Machine-learning estimates, not calculations

## monoclinic ZrO₂ (P2₁/c), Cl–Li complex (Cl(O)–Li(Zr))
ML-DFT-HSE06 results
complex binding energy for Fermi level at the conduction band minimum (positive means attraction): 1.65 eV

## α-quartz SiO2 (P3221), Br on O's site next to F on O's site
ML-estimated DFT-HSE06 results
complex binding energy for Fermi level in the middle of the gap (positive means attraction): -0.05 eV

## wurtzite BeO (P63mc), Ga on Be's site next to interstitial Cu
ML-estimated DFT-HSE06 results
complex binding energy for Fermi level at the conduction band minimum (positive means attraction): 0.18 eV

## bixbyite In₂O₃ (Ia3̄), C–O complex (C(In)–Oᵢ)
ML-DFT-HSE06 results
complex binding energy for neutral pair from neutral constituents (positive means attraction): 1.48 eV